Estimates for ideal, clean interfaces

## R-3c LaAlO3(10-14) on C2/c NdB3O6(10-1)
ML-predicted r²SCAN+rVV10 results
work per unit area to separate the interface into two free surfaces: 1.18 J/m²

## Pm-3m TmIn3(110) on Pm-3m VIr3(100)
ML-predicted r²SCAN+rVV10 results
work per unit area to separate the interface into two free surfaces: 3.68 J/m²

## orthorhombic ScGe(001) on tetragonal TiAlN2(110) [rock salt (100)]
ML-predicted r²SCAN+rVV10 results
work per unit area to separate the interface into two free surfaces: 1.23 J/m²

## tetragonal Gd2BiO2(001) on cubic Ti2C(100)
ML-predicted r²SCAN+rVV10 results
work per unit area to separate the interface into two free surfaces: 2.43 J/m²

## hexagonal YSi2(11-20) on tetragonal Th2N2Te(101)
ML-predicted r²SCAN+rVV10 results
remark: this method failed a lab check: work of separation
work per unit area to separate the interface into two free surfaces: 1.05 J/m²

## cubic CuAu3(100) on orthorhombic CaAg(001)
ML-predicted r²SCAN+rVV10 results
work per unit area to separate the interface into two free surfaces: 2.56 J/m²

## Fm-3m ZrN(100) on Pm-3m NdHg(111)
ML-predicted r²SCAN+rVV10 results
work per unit area to separate the interface into two free surfaces: 1.57 J/m²

## cubic PtIn2(111) on trigonal SrMg2As2(0001)
ML-predicted r²SCAN+rVV10 results
remark: this method failed a lab check: work of separation
work per unit area to separate the interface into two free surfaces: 1.57 J/m²

## Pt(111) on MoN-ended MoN(11−20) (δ-MoN structure)
ML-predicted r²SCAN+rVV10 results
remark: this method has passed no lab check, and failed one on pairs that react
reversible work per unit area to separate the interface into two free surfaces: 3.62 J/m²

## orthorhombic KNbO3(100) on rhombohedral BiFeO3(11-20)
ML-predicted r²SCAN+rVV10 results
work per unit area to separate the interface into two free surfaces: 0.81 J/m²

## Fm-3m Co2FeAl(110) on Pnma SrRuO3(100)
ML-predicted r²SCAN+rVV10 results
work per unit area to separate the interface into two free surfaces: 2.55 J/m²

## hexagonal VB2(10-12) on cubic LiGa(110)
ML-predicted r²SCAN+rVV10 results
work per unit area to separate the interface into two free surfaces: 2.77 J/m²

## Sc(0001)–CoSi2(110) (fluorite structure) interface
ML-predicted r²SCAN+rVV10 results
remark: this method has passed no lab check, and failed one on pairs that react
reversible work per unit area to separate the interface into two free surfaces: 4.26 J/m²

## I4/mcm W2B(001) on Pnnm NiSb2(010)
ML-predicted r²SCAN+rVV10 results
work per unit area to separate the interface into two free surfaces: 2.83 J/m²

## Al(001) on Ta-ended TaN(0001) (ε-TaN structure)
ML-predicted r²SCAN+rVV10 results
remark: this method has passed no lab check, and failed one on pairs that react
reversible work per unit area to separate the interface into two free surfaces: 4.39 J/m²

## cubic TiRe(110) on hexagonal Na3As(0001)
ML-predicted r²SCAN+rVV10 results
remark: this method failed a lab check: work of separation
work per unit area to separate the interface into two free surfaces: 1.3 J/m²